All values below are estimates from a machine-learned model of what the named method would give, not calculations or measurements. Some random noise has been added.

In the ML-estimated r2SCAN+rVV10 description of KCl(110) (rock salt structure) coated with Pt(001), with Cr at 0.89 monolayer coverage at the boundary (remark: this method failed a lab check: a work of adhesion's change between two substrates), the relaxed work of adhesion is about 0.9 J/m2.
In the case of the interface between In(101) and La-ended X1 oxyorthosilicate-type La2SiO5(010) containing 1.17 ML of O (remark: this method failed a lab check: a work of adhesion's change between two substrates), the relaxed adhesion energy (work per area to split the interface, minimized over which surface keeps the impurity) from ML-estimated r2SCAN+rVV10 is about 0.4 J/m².
With ML-estimated r2SCAN, the relaxed interfacial work of separation for the TiN(001)-on-β-YF3-type YF3(010) interface carrying 9.9e14 H atoms per square centimetre (remark: not checked against measurements) is about 0.15 J/m².
The ML-estimated r2SCAN value of the relaxed separation work (lower of the values for leaving the impurity on the film or on the substrate) for NiAl(110) on FeSi-type CoSi(001) with O at a coverage of 0.40 ML trapped beneath the film (remark: not checked against measurements) is about 0.7 J/m².
ML-estimated HSE06 predicts the total binding energy (neutral cluster relative to all its separate neutral parts, positive if bound) for the vacancy-centred As2Be2V cluster in Ge (Fd-3m) to be about 4.9 eV.
Using ML-estimated r2SCAN, we find that the energy of segregation (dopant at the optimal interface site minus dopant in the semiconductor) for a single Zn interstitial at the Si(110) face beneath a layer of Pd (remark: an idealized interface) is about -2.02 eV.
The table lists the ML-estimated HSE06 association energy (energy released on pairing, with all species neutral) for the nearest-neighbour configuration of substitutional Br and the Y-on-Ge substitution in Ge as about 3.2 eV.
For a system consisting of Ni on the B sublattice adjacent to one Ru atom in an interstitial position in zinc-blende BAs, the ML-estimated HSE06 binding energy (separated minus paired, all defects neutral) is 1.9 eV.
If you need the segregation energy per dopant atom for a single Cr interstitial at the boundary between Si(110) and a film of Cr3Si (A15) (remark: an idealized interface), ML-estimated r2SCAN gives about -2.3 eV.
With the ML-estimated HSE06 functional, the binding energy (cost of moving the two defects far apart, all species neutral) for quartz-type GeO2 with a single Ca atom replacing Ge sitting right next to the O vacancy works out to 5.9 eV.
We report the ML-estimated r2SCAN work of separation for a layer of Ni(001) on a substrate of HfO2(001) (baddeleyite structure) with F impurities at 5.7e14 cm⁻² sandwiched between them (remark: not checked against measurements) as 1.6 J/m².
For the P_O substitutional defect as a nearest neighbour of an empty O lattice site in TiO2 (I41/amd), ML-estimated HSE06 gives the binding energy (neutral pair relative to its separate neutral parts, positive if bound) as 1.7 eV.
Modelling an interstitial Na atom as a nearest neighbour of one F atom in an interstitial position in bulk 2H-WS2 with ML-estimated HSE06, one finds that the neutral complex binding energy is 1.3 eV.
The minimum segregation energy (interface minus semiconductor interior, at the most favourable site) obtained with ML-estimated r2SCAN for a single S interstitial at the buried interface of amorphous Ta0.7La0.3O2.2-covered Si(001) (remark: an idealized interface; a learned potential made the glass) is -1.83 eV.
The ML-estimated HSE06 result for the neutral-pair binding energy of the Ta-on-Mo substitution in the first coordination shell of an adsorbed H atom in monolayer MoS2 is 2.1 eV.
